At the ML-r2SCAN+rVV10 level, Mg5SSe4 (space group I-4m2) shows a direction-averaged phonon thermal conductivity of the isotopically pure crystal at room temperature from the Boltzmann transport equation with r2SCAN of 17.0 W/(m·K).
According to ML-r2SCAN+U, Sc2SnO5 (space group Pnnm) (at 300 K) has a monoisotopic lattice thermal conductivity of 7.2 W/(m·K).